Properties predicted by machine learning for real and hypothetical materials

According to ML-r2SCAN meta-GGA, ordered Sn0.0625Si0.9375S2 (space group I-4) has a r2SCAN-calculated ε_inf of 4.5.

According to ML-r2SCAN meta-GGA, BiRh (space group Cmcm) has a resistivity ρ at 300 K of 34 μΩ cm.

At the ML model of a dielectric-dependent hybrid + spin-orbit coupling level, the KxNa1−xTaO3 (x = 0.5)/LaScxY1−xO3 (x = 0.5) heterojunction, strained to KNb0.5Sb0.5O3 (001) (remark: this method failed a lab check) shows a valence band offset of K0.5Na0.5TaO3 with respect to LaSc0.5Y0.5O3 of -0.1 eV.

According to an ML model of the study of a defect (r2SCAN+rVV10, against HSE06's band edges), a tin-for-antimony substitution in ordered Sb2Se2.625S0.375 (space group P-1) (remark: further charges may be stable) has an energy of formation of the defect with the Fermi energy at the gap centre, in the growth limit that favours it of 0.2 eV.

According to ML-r2SCAN meta-GGA, a dilute Y solute in aluminium (space group P6_3/mmc) has a ΔH_sol (elemental solute reference) of -0.7 eV.

According to ML-r2SCAN meta-GGA, RbK2GdTa2O8 (space group P-3m1) (remark: without LO-TO splitting) has an ω_max(Γ) of 934 1/cm.

At the ML-r2SCAN meta-GGA level, Er3TiZn21Pt2 (space group P4/mmm) shows a shear modulus G of 46 GPa.

At the ML-DD-RSH-CAM level, hydrogen at an interstitial site in MgReN3 (space group C2/c) (remark: further charges may be stable) shows a (0/+) charge transition level above the VBM of 2.3 eV.